ML estimates (not first-principles results)

[ML-DFT-r2SCAN] ordered Mg0.5Hg0.5MoO4 (Pmc2_1): effective mass of holes = 3.6 m_0
[ML-r²SCANh] Li2CdSiSe4 (I-4): high-frequency dielectric constant = 4.81
[ML-r²SCAN+rVV10] monolayer SnO on PtTe: unrelaxed separation energy per unit area = 0.28 J/m^2
[ML-DFT-r2SCAN] ThOBr2 (R3m): effective mass of holes = 1.66 m_0
[ML-r²SCAN+rVV10 with HSE06 band edges] P63/m Nb3Te4(10-10) on F-43m ZnSe(110) (remark: this method failed a lab check): Ec − EF at the interface = 0.63 eV
[ML-r²SCAN+rVV10] Al3Sc(111) on NiGe(210) (remark: this method failed a lab check): work of separation (WoS) = 2.33 J/m^2
[ML-r²SCAN with hybrid band edges] amorphous Sr0.7Y0.3O1.15/GaN stack (remark: a learned potential made the glass; this method failed a lab check): conduction band offset (barrier for electrons) = 1.22 eV
[ML-HSE06, on the structure from r²SCAN+U] Mo2LaSb3O12 (P2_1): high-frequency dielectric constant = 4.34